Output of a DFT surrogate for materials that may not exist.

ML-r²SCAN with HSE06 band edges run on monoclinic ordered MgSiAs1.5P0.5 (C2), Ni replacing Mg (Ni_{Mg}), in the growth limit that most favours this defect (remark: further charges may be stable) finished: defect formation energy at mid-gap = 1.27 eV